These calculated values have been blurred a little, so none is exact.

The approximate hybrid DFT (HSE06) number for the migration barrier (in all three dimensions) of aluminum-vacancy-assisted migration of aluminum-site indium in zinc blende AlAs (q = -3) is about 1.65 eV.
The approximate DFT (r2SCAN) result for the migration barrier (in all three dimensions) of Mg migration by the vacancy mechanism in ZnS (F-43m, zinc-blende, on Zn's site, paired with a vacancy of Zn, charge -2) is 1.6 eV.
If approximate DFT (r2SCAN) is used for Co_i diffusion in garnet Y3Al5O12 (q = +3, unpaired electrons: 4), the resulting migration barrier (in all three dimensions) is about 0.95 eV.
For oxygen-vacancy-assisted migration of oxygen-site chlorine in tetragonal SnO (q = +3) (remark: The lowest form's or the saddle's largest moves, in the smaller cell and then in HSE06, add up to over 0.8 Å, so HSE06's value is less sure), the migration barrier (within the (0 0 1) plane) expected from approximate hybrid DFT (HSE06) is 1.00 eV.
Note that the approximate hybrid DFT (HSE06) migration barrier (in all three dimensions) for aluminum-vacancy-assisted migration of aluminum-site titanium in zinc blende AlAs (q = -2) is about 1.8 eV.
Approximate DFT (r2SCAN) | yttrium-vacancy-assisted migration of yttrium-site titanium in bixbyite Y2O3 (q = -2) | migration barrier (in all three dimensions) | about 2.7 eV
The predicted migration barrier (along [0 1 0]) for Ca_i diffusion in ordered crystalline InGaZnO4 (q = +2), using approximate DFT (r2SCAN), is 1.76 eV.
For the migration barrier (within the (0 0 1) plane) for As_i diffusion in hexagonal La2O3 (q = -1) (remark: The lowest form's or the saddle's largest moves, in the smaller cell and then in HSE06, add up to over 0.8 Å, so HSE06's value is less sure), the approximate hybrid DFT (HSE06) value is about 0.05 eV.
The approximate DFT (r2SCAN) result for the migration barrier (along [0 0 1]) of F_i diffusion in rutile GeO2 (q = -1) is 0.4 eV.
With the approximate DFT (r2SCAN) functional, the migration barrier (in all three dimensions) for zinc-vacancy-assisted migration of zinc-site lithium in zinc blende ZnS (q = -3) (remark: The guest and the vacancy have formal charges of one sign, so they may repel, and be kept together only by the definition) works out to about 1.64 eV.
